At the ML-r2SCAN+U level, Cs4Co3F10 (P-1) shows a transverse sound velocity of 1.8 km/s.
At the ML-r2SCAN+rVV10 level, Zr23.7Sr21O28.7N26.5 glass (remark: a learned potential made the glass) shows a mean coordination of the cations of 5.5.
According to ML-r²SCAN, non-crystalline cobalt-tantalum-hafnium (63 at.% Co, 24 at.% Ta and 13 at.% Hf) (remark: a learned potential made the glass) has an avg. bond length of 2.69 Å.
At the ML-r²SCAN level, CuAuHf2Sr (I4mm) shows a spectral reflectance R(λ) at 633 nm of 51 %.
According to ML-r2SCAN+rVV10 with HSE06 band edges, AlB2-type YSi2(10-11) deposited on cubic SrO(100) (remark: this method failed a lab check) has a Φ_Bp of 3.5 eV.
At the ML-r²SCAN level, Ga3Pt4HfSr2 (P-4m2) shows a total solar absorptance of an opaque surface of 42 %.
According to ML-r²SCAN, AgLaO2 (Immm) has an elastic stiffness C11 of 157 GPa.
According to ML-r²SCAN, HfCu2Si (Cmcm) has an imaginary part of the relative permittivity at 633 nm of 24.